Task: estimate the ML-r2SCAN+rVV10 with HSE06 band edges result for Ir(001) on In2O3(01−12) (corundum structure).
Answer: electron barrier 0.01 eV

Task: estimate the ML-r2SCAN+rVV10 with HSE06 band edges result for the MgCO3(10−14)/CoAl(110) interface.
Answer: electron barrier 2.74 eV

Task: estimate the ML-r2SCAN+rVV10 with HSE06 band edges result for Ni(001) on LaOBr(001) (matlockite structure).
Answer: electron barrier 1.42 eV

Task: estimate the ML-r2SCAN+rVV10 with HSE06 band edges result for the LiCl(110)/Pd(001) interface.
Answer: electron barrier 4.14 eV

Task: estimate the ML-r2SCAN+rVV10 with HSE06 band edges result for the InTaO4(010)/Ni(111) interface.
Answer: electron barrier 1.87 eV

Task: estimate the ML-r2SCAN+rVV10 with HSE06 band edges result for the SnO2(110)/Zr(0001) interface.
Answer: electron barrier -0.45 eV

Q: What does ML-r2SCAN+rVV10 with HSE06 band edges give for the YAlO3(100)/Ir(111) interface?
A: The electron barrier is 3.83 eV.

Task: estimate the ML-r2SCAN+rVV10 with HSE06 band edges result for V(110) on BN(0001) (layered boron nitride structure).
Answer: electron barrier 2.65 eV

Q: What does ML-r2SCAN+rVV10 with HSE06 band edges give for the CaF2(111)/Mg(0001) interface?
A: The electron barrier is 2.46 eV.

Task: estimate the ML-r2SCAN+rVV10 with HSE06 band edges result for the Nb2O5(110)/Ni(111) interface.
Answer: electron barrier 1.09 eV

Q: What does ML-r2SCAN+rVV10 with HSE06 band edges give for Sn(100) on AlPO4(10−12) (berlinite structure)?
A: The electron barrier is 2.65 eV.

Task: estimate the ML-r2SCAN+rVV10 with HSE06 band edges result for the TiO2-terminated SrTiO3(001)/Ni(111) interface.
Answer: electron barrier 0.40 eV

Q: What does ML-r2SCAN+rVV10 with HSE06 band edges give for the α-silicon nitride-structured Si3N4(0001)/Sn(100) interface?
A: The electron barrier is 4.04 eV.

Task: estimate the ML-r2SCAN+rVV10 with HSE06 band edges result for the SrMoO4(112)/Ni(001) interface.
Answer: electron barrier 0.99 eV

Q: What does ML-r2SCAN+rVV10 with HSE06 band edges give for the CaF2(110)/Ga(010) interface?
A: The electron barrier is 4.18 eV.

Q: What does ML-r2SCAN+rVV10 with HSE06 band edges give for Cu(111) on Zr-ended SrZrO3(010) (orthorhombic perovskite structure)?
A: The electron barrier is 2.06 eV.